ML-r2SCAN with HSE06's shift predicts that melt-quenched amorphous W₂₄.₆₂Ti₀.₅O₇₄.₈₇ (remark: a learned potential made the glass; this method failed a lab check) has an estimated Tauc bandgap Eg of 3.92 eV.
ML-r2SCAN with HSE06's shift gives melt-quenched amorphous Al₃₇.₆Si₂O₆₀.₄ (remark: a learned potential made the glass; this method failed a lab check) an estimated Tauc bandgap Eg of 5.60 eV.
ML-r2SCAN with HSE06's shift gives amorphous Si53B22Ca17Al8 oxynitride with 26% N (remark: a learned potential made the glass; this method failed a lab check) an estimated Tauc bandgap Eg of 5.58 eV.
ML-r2SCAN with HSE06's shift predicts that melt-quenched amorphous Si₂₈.₉La₉.₆O₄₀N₂₁.₅ (remark: a learned potential made the glass; this method failed a lab check) has an estimated Tauc bandgap Eg of 4.91 eV.
ML-r2SCAN with HSE06's shift gives melt-quenched amorphous Y₁₂.₄Nb₉.₃Si₉La₃.₈O₆₅.₅ (remark: a learned potential made the glass; this method failed a lab check) an estimated Tauc bandgap Eg of 4.68 eV.
ML-r2SCAN with HSE06's shift gives melt-quenched amorphous Ti₇GaSe₂ (remark: a learned potential made the glass; this method failed a lab check) an estimated Tauc bandgap Eg of 2.86 eV.
ML-r2SCAN with HSE06's shift gives melt-quenched amorphous GeSiSe (atomic ratio Ge:Si:Se = 22:59:19) (remark: a learned potential made the glass; this method failed a lab check) an estimated Tauc bandgap Eg of 1.13 eV.
ML-r2SCAN with HSE06's shift predicts that melt-quenched amorphous TaAlSe (atomic ratio Ta:Al:Se = 19:6:75) (remark: a learned potential made the glass; this method failed a lab check) has an estimated Tauc bandgap Eg of 1.61 eV.